Approximate values from a learned model for possibly hypothetical materials.

compound & symmetry & functional & plasma frequency [eV] \\
\hline
Al₈Pd₄Ba & Pmn2₁, No. 31 & ML-DFT (r2SCAN) & 3.70 \\
Nb₄Pt & I4/m, No. 87 & ML-DFT (r2SCAN) & 4.60 \\
Ir₅Ti & Amm2, No. 38 & ML-DFT (r2SCAN) & 4.91 \\
Mg3NiAl3Si2 & P-62m & ML-DFT (r2SCAN) & 4.48 \\
Ta₅P₄Au & P4/mmm, No. 123 & ML-DFT (r2SCAN) & 4.38 \\
GaPt₄Y₂Ge₃ & P4̄m2, No. 115 & ML-DFT (r2SCAN) & 4.69 \\
Ni₃Co₃Zn₈Al₂Y₄ & P4̄m2, No. 115 & ML-DFT (r2SCAN) & 2.69 \\
Ga₅Au₃Mg₂ & Cmc2₁, No. 36 & ML-DFT (r2SCAN) & 4.85 \\
NiFe₄Nb₂Zr & P4mm, No. 99 & ML-DFT (r2SCAN) & 3.15 \\
Zr3Rh2Pd & Cmmm & ML-DFT (r2SCAN) & 5.48 \\
In₂Nb₂Ti & R3̄m, No. 166 & ML-DFT (r2SCAN) & 3.38 \\
Ni₆CuIn₂Te & R3̄m, No. 166 & ML-DFT (r2SCAN) & 3.41 \\